Values estimated by a neural network for known or invented materials (not first-principles results)

Q: What does ML-r2SCAN+rVV10 give for Bi$_5$SnNi$_3$Al$_2$Ca$_4$ [P6$_3$/mmc]?
A: The real permittivity ε′ at 633 nm is 5.6.

Q: What does ML-DFT-r2SCAN give for SrY2Mg3 [P4/mmm]?
A: The real permittivity ε′ at 633 nm is -3.3.

Task: estimate the ML-DFT-r2SCAN result for the Mo-Mn-Fe compound Mo$_2$MnFe [Pmmm].
Answer: real permittivity ε′ at 633 nm 0.1

Task: estimate the ML-DFT-r2SCAN result for the La-Pd-Ag compound La$_6$PdAg$_5$ [Cmmm].
Answer: real permittivity ε′ at 633 nm -1.6